Values estimated by a neural network for real and hypothetical materials (not first-principles results):

Within ML-r2SCAN+U, with HSE06's ε∞, magnesium manganese fluoride (Mg$_2$MnF$_6$) (P4$_2$/mnm, No. 136) is found to have a static permittivity of 5.68.
Ge1 Mg4 Ra2 Si5 Zr2 (P-4m2, No. 115) was studied in ML-GGA-PBEsol, where its phonon-limited resistivity at 300 K equals 40.0 μΩ cm.
Within ML-r2SCAN+rVV10, lanthanum yttrium titanium oxide (LaYTiO$_5$) (P2$_1$/c, No. 14) is found to have an estimated band gap of 3.63 eV.
R-3m LaCuO2(01-12) on P-3m1 Ba3MgNb2O9(10-12), fit 2 was studied in ML-r2SCAN+rVV10 (remark: this method failed a lab check), where its work of separation equals 1.20 J/m².
Within ML-r2SCAN+rVV10, the Rh (110)–single-layer phosphorene interface is found to have a unrelaxed work of separation of 5.04 J/m².
Within ML-r2SCAN with HSE06 band edges, N on O's site in AgSO3F (P21) (remark: further charges may be stable) is found to have a transition level above valence band (0/-1) of 2.09 eV.
Si0.0625Ge0.84375Sn0.09375/AlAs0.3125P0.5625Sb0.125 on Ge(110) was studied in ML-HSE06 + SOC (remark: this method failed a lab check), where its electron barrier from the first layer into the second equals -0.05 eV.
β-In0.25Ga1.75O3/β-AlIn0.5Ga0.5O3 on β-Al0.25Ga1.75O3(010) was studied in an ML model of a dielectric-dependent hybrid + SOC (remark: this method failed a lab check), where its electron barrier from the first layer into the second equals 0.25 eV.